According to ML-HSE06, the (31-2) face of monoclinic Ba3SeO6 (C2/m, No. 12) (from the bulk band edges) has an ionization energy of 5.9 eV.